# Values estimated by a neural network for materials that may not exist

crystal & space group & functional & remark & maximum zone-center phonon frequency (no LO-TO splitting) [cm^-1] \\
\hline
orthorhombic InSbO₄ & Cmcm, No. 63 & ML-r2SCAN meta-GGA & without LO-TO splitting & 800 \\
triclinic C₁₃H₁₈N₂O₆ & P1̄, No. 2 & ML-r2SCAN meta-GGA & without LO-TO splitting & 3325 \\
rhombohedral Zn(ONa)₂·Na₂O & R3, No. 146 & ML-r2SCAN meta-GGA & without LO-TO splitting & 570 \\
NbPtC2 & Pnma & ML-r2SCAN meta-GGA & without LO-TO splitting & 827 \\
cubic Ga₆CrO₈ & Pm3̄, No. 200 & ML-r2SCAN+U & without LO-TO splitting & 684 \\
rhombohedral Y₂AlRh₂F₁₅ & R3̄c, No. 167 & ML-r2SCAN0 & without LO-TO splitting & 716 \\
tetragonal VO₂ & I4/mmm, No. 139 & ML-r2SCAN meta-GGA & without LO-TO splitting & 838 \\
Ge3As2Se6 & P-4m2 & ML-r2SCAN+rVV10 & without LO-TO splitting & 242 \\